Surrogate-model predictions

crystal; theory; remark; W_sep [J/m²]
MnPd(001) (P4/mmm) on an yttrium phosphide (100) (Fm3̄m) substrate; ML-predicted r2SCAN+rVV10; -; 2.71
niobium monoxide (100) (Pm3̄m) on a BaMoO₃(111) (Pm3̄m) substrate; ML-predicted r2SCAN+rVV10; -; 2.68
bismuth(0001) (R3̄m) on a gallium(II) sulfide (0001) (P6₃/mmc) substrate; ML-predicted r2SCAN+rVV10; this method failed a lab check: work of separation; 0.24
P4/nmm BaHCl(001) on P42/mnm MnO2(100); ML-predicted r2SCAN+rVV10; -; 0.78